crystal	functional	remark	EWF [eV]
MoAu/a-ZrO2 interface	ML-r2SCAN	a learned potential made the glass; this method failed a lab check	4.4
TiN/a-ZrO2 interface, interfacial oxygen 2 nm⁻²	ML-r2SCAN	a learned potential made the glass; this method failed a lab check	4.0
crystalline Pd3Ir/a-HfSiO4 interface, interfacial oxygen 4.5 nm⁻²	ML-r2SCAN	a learned potential made the glass; this method failed a lab check	6.1
Ti3Ta/a-ZrO2 interface, interfacial oxygen 2 nm⁻²	ML-r2SCAN	a learned potential made the glass; this method failed a lab check	3.7